Machine-learning estimates, not calculations

ZnSe in F-43m, S migration by the interstitial mechanism, zinc-blende, charge -2 by ML-estimated r²SCAN => migration barrier 1.14 eV
fluorite-type CaF2, interstitial Re (Re_i) diffusion, charge state +2 by ML-estimated HSE06 => migration barrier 2.36 eV